Q: What does ML-r2SCAN+U+rVV10 shifted to the HSE06 gap give for orthorhombic Br2CrF [#71]?
A: The estimated absorption onset relative to the band gap is 0.475 eV.

Q: What does ML-r2SCAN+U shifted to the HSE06 gap give for orthorhombic O6PbSe2Sr [#33]?
A: The estimated absorption onset relative to the band gap is 0.117 eV.

Task: estimate the ML-r2SCAN shifted to the HSE06 gap result for rhombohedral GeK2O12Se3 [#166].
Answer: estimated absorption onset relative to the band gap 0.946 eV

Task: estimate the ML-r2SCAN shifted to the HSE06 gap result for orthorhombic O3PbSi [#35].
Answer: estimated absorption onset relative to the band gap 0.384 eV

Q: What does ML-r2SCAN+rVV10 shifted to the HSE06 gap give for monoclinic GeI18Sn2V6 [#4]?
A: The estimated absorption onset relative to the band gap is 0.083 eV.

Q: What does ML-r2SCAN shifted to the HSE06 gap give for tetragonal LaMo2O8Tl [#122]?
A: The estimated absorption onset relative to the band gap is 0.142 eV.

Q: What does ML-r2SCAN shifted to the HSE06 gap give for Na2LaCe4YN8 [P-1]?
A: The estimated absorption onset relative to the band gap is 0.120 eV.

Q: What does ML-r2SCAN shifted to the HSE06 gap give for monoclinic AgBr6Li5 [#12]?
A: The estimated absorption onset relative to the band gap is 0.659 eV.

Q: What does ML-r2SCAN+rVV10 shifted to the HSE06 gap give for tetragonal Cl6Cs2Os [#139]?
A: The estimated absorption onset relative to the band gap is 0.459 eV.

Task: estimate the ML-r2SCAN shifted to the HSE06 gap result for trigonal CaO3Se [#147].
Answer: estimated absorption onset relative to the band gap 0.162 eV

Q: What does ML-r2SCAN+rVV10 shifted to the HSE06 gap give for Tl4Ge2OCl10 [P-1]?
A: The estimated absorption onset relative to the band gap is 0.227 eV.

Q: What does ML-r2SCAN+U shifted to the HSE06 gap give for tetragonal Ca3F16Fe2LiU [#82]?
A: The estimated absorption onset relative to the band gap is 0.686 eV.